Surrogate-model predictions:

Crystal & Symmetry & Functional & Remark & Result \\
\hline
amorphous 57.3SnO$_{2}$·18.4SiO$_{2}$·16.2GeO$_{2}$·8.1In$_{2}$O$_{3}$ & - & ML-DFT (r2SCAN) & a learned potential made the glass & static dielectric constant 11.9 \\
amorphous 33.3In$_{2}$O$_{3}$·42.7SiO$_{2}$·24WO$_{3}$ & - & ML-r2SCAN with HSE06's shift & a learned potential made the glass; this method failed a lab check & predicted Tauc gap 4.04 eV \\
PdGeO$_{3}$ & P$\bar{3}$1m, trigonal & ML-r2SCAN+rVV10 & - & mean lattice thermal conductivity with one isotope of each element at 300 K by the Boltzmann equation in r2SCAN 33 W/(m K) \\
TiBi$_{3}$Cr & P2$_{1}$/m, monoclinic & ML-r2SCAN+rVV10 & - & plasma frequency 2.51 eV \\